Within ML-RPBE, the (100) ordered ClGa0.5Al0.5Te2 surface (I-4) is found to have an E_ads(H) from RPBE of 0.40 eV.

the (110) Zr2Sn surface (I4/mmm) was studied in ML-r²SCAN+rVV10, where its electron work function equals 3.98 eV.

the (11-23) TlIn(BO3)2 surface (R-3) was studied in ML-DFT-r2SCAN, where its ionisation energy equals 6.90 eV.

A F-on-S substitution (FS) in CuGa3P2S2 (Pm) was studied in ML-DFT-HSE06 (remark: further charges may be stable), where its ε(+1/0) − E_v equals 1.12 eV.

a LaS/CdS(0001) Schottky contact was studied in ML-DFT-r2SCAN, where its interfacial energy γ equals -0.78 J/m2.

monolayer Sb2Te3 on Mo(110) was studied in ML-r²SCAN+rVV10 with HSE06 band edges (remark: this method failed a lab check), where its φ_Bn equals -0.27 eV.

Within ML-DFT-r2SCAN, Tl6TaO12 (R-3) is found to have a K_0 of 136 GPa.

A dilute La solute in Ir (Fm-3m) was studied in ML-DFT-r2SCAN, where its solution energy relative to the elemental solute equals 1.77 eV.

Within ML-r²SCAN+rVV10, the (010) Ti3BN surface (Cmcm) is found to have a surface formation energy of 2.57 J/m2.

Within ML-DFT-r2SCAN, the (100) surface of SrMgPd (Pnma) is found to have a surface formation energy of 0.75 J/m2.

Within ML-RPBE, the (151) surface of NbMoInB2 (Cmcm) is found to have a ΔE_CO* (RPBE) of -1.41 eV.

2L-Ca3Cu2O4Br2 was studied in ML-r²SCAN+rVV10 (remark: this method failed a lab check), where its W_sep equals 0.301 J/m2.

Within ML-DFT-r2SCAN, Ba5In2N4 (P4/ncc) is found to have a predicted E_g of 0.00 eV.

Within ML-r²SCAN+rVV10, a-Y0.88La0.07Ti0.05O1.525 (remark: a learned potential made the glass) is found to have an energy of formation of -3.77 eV atom⁻¹.

The neutral Ag vacancy (VAg) in Ag2BeGeS4 (Pc) (Ag-rich) was studied in ML-DFT-r2SCAN, where its formation energy E_f equals 1.17 eV.

The (211) facet of magnesium metasilicate (MgSiO3) (Fddd) was studied in ML-DFT-r2SCAN, where its ionisation energy equals 7.09 eV.

Within ML-r²SCAN+rVV10, Si12H12Ho2N2O16 (P-1) is found to have a rigidity modulus of 18.5 GPa.

Within ML-r²SCAN+rVV10 with HSE06 band edges, Pnnm PtO2(010) with a Fm-3m SrTe(100) overlayer is found to have a valence band offset (film relative to the substrate) of 0.78 eV.

Within ML-DFT-HSE06, a Mg-on-Ga substitution (MgGa) in FeGaAlSb3 (Imm2) (remark: further charges may be stable) is found to have an ε(0/-1) − E_v of 0.05 eV.

In4GeS3 (Pmmn) was studied in ML-DFT-HSE06, where its predicted E_g equals 0.00 eV.

Fm-3m CaO(100) on I-42d CuGaS2(101) was studied in ML-r²SCAN+rVV10 (remark: this method failed a lab check), where its ideal work of separation equals 0.59 J/m2.

K4Si(P2O6)2 (C2/c) was studied in ML-r²SCAN+rVV10, where its electron effective mass m* equals 1.22 m0.

Within ML-DFT-r2SCAN, P3CrSe6 (Pnnm) is found to have an electron effective mass m* of 1.09 m0.

Within ML-DFT-HSE06, Ca3H5Br (Cmcm) is found to have a predicted E_g of 3.14 eV.